Estimates, from a fitted model

Columns: ML-estimated electronic permittivity; ML-estimated formation enthalpy per atom [eV/atom]; ML-estimated band gap [eV]; ML-estimated average atomic volume [Å^3]
Ge₀.₈₂In₀.₁₈N 5.9, -0.13, 2.4, 13.53
Al₀.₆In₀.₄N (#186) 4.87, -0.97, 3.2, 12.20
CdCr2Te4 10.4, -0.45, 0.68, 27.4
In₃LiO₅ (#12) 3.94, -1.94, 3.4, 12.10
CaI₀.₃F₁.₇ 2.51, -3.85, 7.1, 17.17
NdNa₃P₂O₈ 2.67, -2.89, 6.8, 12.60
As0.67P0.33 13.6, -0.02, 0.27, 21.3
VClO4 3.71, -1.03, 2.8, 15.24